Estimates, from a fitted model

For each compound: ML-estimated band gap [eV]; ML-estimated room-temperature thermal conductivity [W/(m K)]; ML-estimated formation enthalpy [eV/atom]; ML-estimated bulk modulus [GPa]; ML-estimated static dielectric constant ε_s
H₆HfI₅.₁P₀.₉O₂₀: 4.0 0.94 -1.1 30.2 10
Ba₀.₄₁Cd₀.₅₉S (barium cadmium sulfide): 2.7 1.23 -1.5 49.5 14
Lu0.3Dy0.7VO4: 3.6 6.5 -3.2 135 11
SmTlP₂S₆: 2.6 0.81 -0.9 31.1 13
Te₀.₀₁Se₀.₉₉: 1.9 1.24 0.03 14.5 12
Ir₀.₂In₁.₈O₃ (iridium indium oxide): 2.6 4.82 -1.8 186 15
CsGeAs: 0.9 1.21 -0.41 26.5 13
BeMg3Se10Zn6: 3.2 2.87 -1.0 62 9